Al8HfSc3 (R3m, rhombohedral)
functional: ML-DFT (r2SCAN)
enthalpy of formation: -0.51 eV/atom

Ga13Cs3As10 (P42/mmc, tetragonal)
functional: ML-r²SCAN+rVV10
enthalpy of formation: -0.40 eV/atom

Zr6SiAs2 (P-62m)
functional: ML-DFT (r2SCAN)
enthalpy of formation: -0.98 eV/atom

PtRuCaC2 (I-4m2, tetragonal)
functional: ML-DFT (r2SCAN)
enthalpy of formation: -0.18 eV/atom

Hf7MgP6Ir2Pt3 (C2/m)
functional: ML-DFT (r2SCAN)
enthalpy of formation: -1.18 eV/atom

Ba2Co3H6W3O16 (Pc, monoclinic)
functional: ML-r²SCANh
enthalpy of formation: -1.92 eV/atom

Sn2Co3Sr5P12 (Fd-3m, cubic)
functional: ML-DFT (r2SCAN)
enthalpy of formation: -0.67 eV/atom

W3O13As2 (Pnma, orthorhombic)
functional: ML-r²SCAN+rVV10
enthalpy of formation: -1.92 eV/atom